| Formula | Symmetry | Case | Method | Remark | Ionization energy [eV] |
|---|---|---|---|---|---|
| LiAlAs2 | P-421m | (001) surface, from the bulk band edges | ML-r²SCAN | - | 4.0 |
| ScTiTaO6 | P42nm | (110) surface, from the bulk band edges | ML-HSE06 | - | 8.3 |
| Ni3MnO8Al2 (001) surface | Pmm2, orthorhombic | from the bulk band edges | ML-r2SCAN+U | - | 6.3 |
| CuCaLiGeSe4 (102) surface | I-4, tetragonal | from the bulk band edges | ML-HSE06 | - | 5.7 |
| CoFeBr2Cl2F2 (01-12) surface | R-3c, rhombohedral | from the bulk band edges | ML-HSE06 | - | 8.2 |
| PtLaSbO6 (10-11) surface | P312, trigonal | from the bulk band edges | ML-r²SCAN | - | 6.5 |
| Zn2BaF6 (11-20) surface | P-31m, trigonal | from the bulk band edges | ML-HSE06 | - | 9.2 |
| Y16WMo15O48 | P-1 | (001) surface, from the bulk band edges | ML-HSE06 | - | 3.4 |
| HoRbS2 (0001) surface | R-3m, rhombohedral | from the bulk band edges | ML-HSE06 | 4f levels left out | 2.1 |
| vanadium(V) oxide (V2O5) | C2/c, monoclinic | (111) face, from the bulk band edges | ML-r²SCAN | - | 7.9 |
| Ti2PtSr3O9 (10-12) surface | P-3m1, trigonal | from the bulk band edges | ML-r²SCAN | - | 5.9 |
| VTi2Rb3P6O21 (011) surface | P1, triclinic | from the bulk band edges | ML-r²SCAN | - | 4.8 |